Estimates for ideal, clean interfaces

We ran surrogate r2SCAN+rVV10 on a P6$_3$/mcm Sc$_5$Ge$_3$ (0001)/P$\bar{3}$m1 PdTe$_2$ (0001) stack and found that its work of separation is 2.3 J/m².
We ran surrogate r2SCAN+rVV10 on a Pm$\bar{3}$m VIr$_3$ (110)/Fm$\bar{3}$m Al (111) stack and found that its work of separation is 4.94 J/m².
When Pm-3m ZrRh3(100) on R-3 Pd20Te7(11-20) is calculated with surrogate r2SCAN+rVV10, the work of separation is 3.48 J/m².
We ran surrogate r2SCAN+rVV10 on a Fm$\bar{3}$m Th (110)/Fd$\bar{3}$m LiZn (100) stack and found that its work of separation is 1.71 J/m².